Machine-learning estimates, not calculations

According to surrogate HSE06, Ca on Sn's site next to Mg on Sn's site in rutile SnO2 (remark: shallow levels aren't counted) has a +1/0 level relative to the VBM of 0.26 eV.
According to ML-predicted HSE06, the La_Hf-O_i complex in monoclinic HfO2 (P21/c) (remark: shallow levels aren't counted) has a position of the +2/+1 level above the VBM of 0.45 eV.
According to ML-predicted HSE06, the S_O-Zn_Si pair in alpha-quartz SiO2 (P3221) (remark: shallow levels aren't counted) has a +3/+2 thermodynamic level (from VBM) of 0.56 eV.
According to ML-HSE06, a single Se atom replacing N paired with Ti substituting for Si at nearest-neighbour distance in Si2N2O (Cmc21) has an energy released by the reaction Se_N(+1) + Ti_Si(-1) → Se_N–Ti_Si(0) of 1.47 eV.
At the estimated HSE06 level, the B_Zn-Sn_Zn pair in wurtzite ZnO (P63mc) shows a binding energy (positive if they attract) (B_Zn(+1) + Sn_Zn(+2) → B_Zn–Sn_Zn(+3)) of -0.62 eV.
At the ML-estimated HSE06 level, a nearest-neighbor pair of interstitial lithium and interstitial fluorine in hexagonal GaN (remark: shallow levels aren't counted) shows a thermodynamic charge transition level (+2/0) from the valence band of 0.28 eV.
At the ML-estimated HSE06 level, B replacing a Mo atom next to Zr at a Mo site in 2H-MoS2 (P63/mmc) shows a pair binding energy (B_Mo(-1) + Zr_Mo(-2) → B_Mo–Zr_Mo(-3)) of -0.36 eV.
According to estimated HSE06, Ca at a site normally held by Sc immediately neighbouring interstitial K in cubic Sc2O3 (Ia-3) has a binding energy with pair and constituents neutral of 5.37 eV.